Q: What does ML-r²SCAN give for a neutral missing oxygen atom in Mg₂Ti₈Mo₅N₄O₁₀ in F4̄3m?
A: The change of the net moment by a vacancy is 0.004 μB.

Q: What does ML-r2SCAN+rVV10 give for a neutral missing tellurium atom in GeTeSe₃ in Pnma?
A: The change of the net moment by a vacancy is -0.001 μB.

Task: estimate the ML-r²SCAN result for a neutral missing silicon atom in Hf₃SiC₂ in P6₃/mmc.
Answer: change of the net moment by a vacancy 0.000 μB

Task: estimate the ML-r²SCAN result for a neutral missing calcium atom in CaPdAs₂ in Cmcm.
Answer: change of the net moment by a vacancy -0.001 μB

Q: What does ML-r²SCAN give for a neutral missing nitrogen atom in Ca₂YSnN in P4/mmm?
A: The change of the net moment by a vacancy is 0.000 μB.

Task: estimate the ML-r²SCAN result for a neutral missing selenium atom in NaAsSe₂ in Cc.
Answer: change of the net moment by a vacancy 0.000 μB

Task: estimate the ML-r2SCAN+U result for a neutral missing oxygen atom in AgMgVO₄ in I4̄.
Answer: change of the net moment by a vacancy -0.002 μB

Task: estimate the ML-r²SCAN result for a neutral missing oxygen atom in Mg₁₅V₉O₃₂ in C2/m.
Answer: change of the net moment by a vacancy 1.813 μB

Task: estimate the ML-r²SCAN result for a neutral missing sodium atom in Na₃CoCu₉Te₄ in Amm2.
Answer: change of the net moment by a vacancy 0.006 μB

Q: What does ML-r2SCAN+rVV10 give for a neutral missing tellurium atom in CaAg₂Te₂ in P3̄m1?
A: The change of the net moment by a vacancy is 0.001 μB.

Task: estimate the ML-r²SCAN result for a neutral N vacancy in La2MoN3 in C2/m.
Answer: change of the net moment by a vacancy 0.011 μB

Task: estimate the ML-r²SCAN result for a neutral Be vacancy in Ba3Li9Be3PdPb3 in P-1.
Answer: change of the net moment by a vacancy 0.001 μB

Q: What does ML-r²SCAN give for a neutral missing uranium atom in UAcRh in Pmmn?
A: The change of the net moment by a vacancy is 1.815 μB.

Q: What does ML-GGA-PBEsol give for a neutral missing carbon atom in Ru₇C in P6̄m2?
A: The change of the net moment by a vacancy is -0.005 μB.

Task: estimate the ML-r2SCAN+rVV10 result for a neutral missing thallium atom in TlCsTe in Pnma.
Answer: change of the net moment by a vacancy 0.122 μB

Task: estimate the ML-r²SCAN result for a neutral missing phosphorus atom in Dy₆Ho₂Co₄Ge₉P in I4̄2m (remark: 4f moments left out).
Answer: change of the net moment by a vacancy 0.009 μB